Estimates, from a fitted model

Columns: ML-estimated second-order elastic constant C11 [GPa]; ML-estimated volume per atom [Å³]; ML-estimated thermal conductivity [W m⁻¹ K⁻¹]
TiC$_{0.182}$O$_{0.728}$ = 434, 10.30, 15.0
ScRu4Sb12 [Im-3] = 179, 22.8, 2.16
Fe$_{0.62}$Ni$_{0.38}$ intermetallic [Fm-3m, No. 225] = 146, 12.01, 68
Ba0.1Sr0.9N2O6 = 41.7, 13.27, 1.93
Si$_{0.8}$Co$_{6.32}$W$_{0.8624}$Au$_{0.0176}$ = 303, 11.37, 14.7
strontium cobalt tin oxide (Sr$_{2}$CoSnO$_{5}$) = 198, 13.31, 2.69
thulium(III) bromide = 40.4, 33.7, 1.31
molybdenum yttrium telluride (Mo$_{3}$Y$_{6.26}$Te$_{0.74}$) = 104, 25.6, 1.61
rubidium manganese copper sulfide (Rb$_{2}$Mn$_{0.04}$Cu$_{0.96}$S$_{2}$) = 35.8, 29.7, 0.90
titanium iridium boride (Ti$_{0.92}$Ir$_{0.08}$B$_{1.97}$) = 635, 8.58, 68
rocksalt thulium phosphide = 215, 21.8, 9.6
CaPdS$_{6}$Te = 62, 22.8, 2.25
SmCd20Cu2 [Fd-3m] = 96, 21.1, 25.9
CrNiRh = 276, 12.54, 29.3
Pd$_{2.7}$Pt$_{0.3}$ intermetallic = 255, 14.81, 63
samarium yttrium oxide (Sm$_{1.88}$Y$_{0.12}$O$_{3}$) = 221, 15.72, 2.89